Crystal; Space group; Theory; Result
(111) Nb8W6O7 surface; P4/mmm; ML-DFT (r2SCAN); surface energy σ 2.35 J/m^2
CaPd9Ge2; P4/mmm; ML-DFT (r2SCAN); enthalpy of formation -0.42 eV atom⁻¹